an ML model of a dielectric-dependent hybrid + SOC predicts that β-(InₓGa₁₋ₓ)₂O₃ (x = 0.125)/β-AlₓIn₁₋ₓGaO₃ (x = 0.5), (010) orientation, at the in-plane lattice constant of β-Al₀.₅Ga₁.₅O₃ (remark: this method failed a lab check) has a VBO (β-In₀.₂₅Ga₁.₇₅O₃ − β-Al₀.₅In₀.₅GaO₃) of -0.25 eV. ML-r²SCAN with HSE06's shift predicts that amorphous Ge70Si24Te6 oxide (remark: a learned potential made the glass; this method failed a lab check) has an estimated optical gap E_opt from Tauc extrapolation of 5.02 eV. ML-r²SCAN+rVV10 with HSE06 band edges gives the Re(0001)/BiOCl(001) (matlockite type) interface an n-type Schottky barrier height of -0.06 eV. ML-r²SCAN with HSE06 band edges gives ZrRu2 on ZnSe(001) (remark: this method failed a lab check) an n-type Schottky barrier height of 1.06 eV. ML-r²SCAN+rVV10 with HSE06 band edges predicts that 1L α-In₂Se₃ (octahedral In down) contacted by Ti₂CCl₂ (remark: this method failed a lab check) has an n-type Schottky barrier height of -0.15 eV. ML-r²SCAN with HSE06 band edges predicts that a chlorine-for-sulfur substitution in tetragonal AgNaHgGeS₄ (space group I4̄, #82) (remark: further charges may be stable) has a (0/+1) level relative to the valence band maximum of 1.73 eV. ML-r²SCAN+rVV10 gives trigonal K₄NiPtW₄ (space group P3̄m1, #164) a bulk modulus K of 25.8 GPa. ML-r2SCAN gives Ag₃Cu/Al₂O₃ (remark: a learned potential made the glass) a W_sep (unrelaxed) of 0.64 J/m².